Predictions of a model fitted to DFT for real and hypothetical materials (not first-principles results)

With ML-r2SCAN+rVV10, we obtain for Ti0.53Ta0.29La0.18Ox glass (remark: a learned potential made the glass) a formation energy per atom of -3.3 eV atom⁻¹.
Calculations on Ag0.74Fe0.14S0.12 glass with ML-r2SCAN+rVV10 (remark: a learned potential made the glass) yield a formation energy per atom of 0.1 eV atom⁻¹.
With ML-r2SCAN+rVV10, we obtain for amorphous Si56Ti24P20 oxide (remark: a learned potential made the glass) a formation energy per atom of -2.9 eV atom⁻¹.
Calculations on Fe0.77B0.15Co0.08 glass with ML-r2SCAN (remark: a learned potential made the glass) yield a formation energy per atom of 0.1 eV atom⁻¹.
With ML-r2SCAN+rVV10, we obtain for La0.64Ca0.36Ox glass (remark: a learned potential made the glass) a formation energy per atom of -3.4 eV atom⁻¹.
With ML-r2SCAN+rVV10, we obtain for La0.73Te0.27Ox glass (remark: a learned potential made the glass) a formation energy per atom of -3.0 eV atom⁻¹.
Calculations on Te0.57Sb0.23Se0.12Ge0.08 glass with ML-r2SCAN+rVV10 (remark: a learned potential made the glass) yield a formation energy per atom of 0.0 eV atom⁻¹.
With ML-r2SCAN+rVV10, we obtain for amorphous Al73Te21Si6 oxide (remark: a learned potential made the glass) a formation energy per atom of -2.7 eV atom⁻¹.
Calculations on Fe0.56Co0.3B0.14 glass with ML-r2SCAN (remark: a learned potential made the glass) yield a formation energy per atom of 0.0 eV atom⁻¹.
With ML-r2SCAN+rVV10, we obtain for Hf0.56Ti0.33W0.11Ox glass (remark: a learned potential made the glass) a formation energy per atom of -3.4 eV atom⁻¹.
Calculations on Mo0.54Ba0.46 glass with ML-r2SCAN (remark: a learned potential made the glass) yield a formation energy per atom of 0.2 eV atom⁻¹.
Calculations on Se0.55Sn0.39Hf0.06 glass with ML-r2SCAN+rVV10 (remark: a learned potential made the glass) yield a formation energy per atom of -0.4 eV atom⁻¹.
Calculations on B0.43Si0.38P0.13In0.06Ox glass with ML-r2SCAN+rVV10 (remark: a learned potential made the glass) yield a formation energy per atom of -2.6 eV atom⁻¹.
Calculations on amorphous La42Si37Ni21 oxynitride with 50% N with ML-r2SCAN+rVV10 (remark: a learned potential made the glass) yield a formation energy per atom of -2.2 eV atom⁻¹.
With ML-r2SCAN, we obtain for Mo0.54Ni0.17Ta0.15P0.14 glass (remark: a learned potential made the glass) a formation energy per atom of -0.1 eV atom⁻¹.
Calculations on amorphous Zn37Sn26Ge20In17 oxide with ML-r2SCAN+rVV10 (remark: a learned potential made the glass) yield a formation energy per atom of -1.7 eV atom⁻¹.
Calculations on Se0.52Ge0.31As0.17 glass with ML-r2SCAN+rVV10 (remark: a learned potential made the glass) yield a formation energy per atom of -0.1 eV atom⁻¹.
Calculations on hafnium aluminum silicon zirconium oxynitride glass (Hf0.76Al0.14Si0.05Zr0.05O1.501N0.286) with ML-r2SCAN+rVV10 (remark: a learned potential made the glass) yield a formation energy per atom of -3.3 eV atom⁻¹.
Calculations on amorphous Sb31Ga23Te23Se23 with ML-r2SCAN+rVV10 (remark: a learned potential made the glass) yield a formation energy per atom of -0.2 eV atom⁻¹.
With ML-r2SCAN, we obtain for N0.57Co0.43 glass (remark: a learned potential made the glass) a formation energy per atom of 0.2 eV atom⁻¹.
With ML-r2SCAN+rVV10, we obtain for titanium calcium oxynitride glass (Ti0.84Ca0.16O0.649N0.794) (remark: a learned potential made the glass) a formation energy per atom of -2.3 eV atom⁻¹.
Calculations on Ge0.45S0.36Sb0.19 glass with ML-r2SCAN+rVV10 (remark: a learned potential made the glass) yield a formation energy per atom of -0.1 eV atom⁻¹.
Calculations on N0.56P0.44 glass (2.316 g/cm3) with ML-r2SCAN+rVV10 (remark: a learned potential made the glass) yield a formation energy per atom of -0.7 eV atom⁻¹.
With ML-r2SCAN+rVV10, we obtain for Si0.82Al0.09As0.09 glass (remark: a learned potential made the glass) a formation energy per atom of 0.1 eV atom⁻¹.